Estimated by a model fitted to DFT

Crystal, Theory, Remark, W_sep [J m⁻²]
PrN (100) grown on rhombohedral LaAlO3 (01-12), ML-estimated r²SCAN+rVV10, -, 1.33
PtGe2 (110) grown on TiSi (110), ML-estimated r²SCAN+rVV10, -, 2.11
Gd2BiO2 (001) grown on PtCoO2 (01-12), ML-estimated r²SCAN+rVV10, -, 3.42
Ti3AlC2 (0001) grown on LaPd3 (111), ML-estimated r²SCAN+rVV10, -, 3.8
SrMg2Sb2 (10-11) grown on AgYTe2 (101), ML-estimated r²SCAN+rVV10, -, 0.5
Fm-3m CoSi2(111) on Fm-3m InTe(111), ML-estimated r²SCAN+rVV10, -, 1.35
I4/mmm In(001) on P42/mnm FeF2(001), ML-estimated r²SCAN+rVV10, this method failed a lab check: work of separation, 0.8
La2BiO2 (101) grown on NaInSe2 (10-11), ML-estimated r²SCAN+rVV10, this method failed a lab check: work of separation, 1.02
Pt2Si (100) grown on BaMoO3 (100), ML-estimated r²SCAN+rVV10, -, 1.76
TiC (100) grown on CaBr2 (010), ML-estimated r²SCAN+rVV10, this method failed a lab check: work of separation, 0.29
Ccce AuSn4(010) on Pa-3 RuTe2(100), ML-estimated r²SCAN+rVV10, this method failed a lab check: work of separation, 0.94
HgIn (10-14) grown on PaN (100), ML-estimated r²SCAN+rVV10, -, 1.65
NiGe (101) grown on AlAs (111)B, ML-estimated r²SCAN+rVV10, this method failed a lab check: work of separation, 1.76
P63/mmc ScTe(10-13) on Fm-3m Co2FeAl(111), ML-estimated r²SCAN+rVV10, -, 3.31
Li2Se (110) grown on tetragonal HfO2 (001), ML-estimated r²SCAN+rVV10, -, 0.78
Ta3Al2C (110) grown on Ti3AlN (110), ML-estimated r²SCAN+rVV10, -, 4.59